Neither calculated nor measured, every value below is a machine-learned model's estimate of what the named method would find. Some random noise has been added.

In estimated r2SCAN, the interface segregation energy (lowest-energy interface site minus semiconductor bulk site) associated with the Zn_i defect placed at the niobium-on-silicon(001) interface (remark: an idealized interface) is about -2.1 eV.
Note that the estimated HSE06 binding energy (positive if they attract) (between neutral defects) for the Al–Se complex (Al<sub>Ga</sub>–Se<sub>As</sub>) in zinc-blende GaAs is about 0.31 eV.
For the B–Ta complex (B_Si–Ta_Si) in diamond cubic Si (Fd-3m), the estimated HSE06 binding energy (> 0 is attractive) for neutral pair from neutral constituents is 2.0 eV.
For Bi substituting for S neighboring H substituting for S in cubic ZnS, we find the estimated HSE06 binding energy (neutral pair from neutral constituents, > 0 is attractive) to be 1.2 eV.
The estimated r2SCAN interfacial segregation energy (energy at the preferred interface site, taking the semiconductor interior as zero) for a single Si atom replacing Ge at the interface that germanium(111) forms with tantalum nitride (rock salt) (remark: an idealized interface) is -0.6 eV.
The estimated r2SCAN number for the relaxed work of separation (cost per unit area of detaching the film, with the impurity on the more favourable face) of titanium nitride (001) on tungsten monoboride (112) with an amount of Mn equivalent to 0.44 ML where the two meet (remark: not checked against measurements) is 2.8 J m-2.
At the estimated r2SCAN+rVV10 level, the separation energy per unit area (after relaxation, impurity kept on the side that minimizes the energy) for zirconium disilicide (001) covered first with C at 1/4 monolayer coverage and then with indium(101) (remark: this method has passed no lab check, and failed one on pairs that react) is about 1.4 J m-2.
For a vacancy of O next to interstitial Cl in rutile TiO2 (P42/mnm), the estimated HSE06 Eb for neutral pair from neutral constituents (positive means attraction) is 5.89 eV.
For the segregation energy for N substituting for Si placed at the lanthanum monoselenide-on-silicon(111) interface (remark: an idealized interface), the estimated r2SCAN value is -2.20 eV.
Our estimated HSE06 estimate of the binding energy (positive if they attract) (between neutral defects) for Bi on Al's site next to Sb on N's site in wurtzite AlN (P63mc) is about 0.8 eV.
Applied to a defect pair of a chlorine dopant on an oxygen site and an oxygen vacancy in bromellite (BeO), estimated HSE06 gives the binding energy (positive if they attract) (between neutral defects) as -0.6 eV.
With estimated r2SCAN, the segregation energy (best interface site versus semiconductor bulk, negative values favour pile-up) for the a-Al₀.₉Mg₀.₁O₁.₄₅/SiGe(001) interface with interstitial S (remark: an idealized interface; a learned potential made the glass) is -2.31 eV.
The estimated HSE06 number for the binding energy (positive if they attract) (between neutral defects) of B on In's site next to Be on In's site in bixbyite In2O3 (Ia-3) is about 0.4 eV.
The estimated HSE06 value of the pairing energy for neutral pair from neutral constituents (isolated defects minus complex) for the complex formed by a magnesium-on-silicon substitution and a manganese interstitial in zinc-blende SiGe (chemically ordered alloy) is 2.0 eV.
In the estimated HSE06 description of a beryllium dopant on a germanium site next to the niobium interstitial in zinc-blende SiGe (F-43m, alloy in an ordered configuration), the binding energy of the complex for neutral defects (positive = bound) is 1.9 eV.
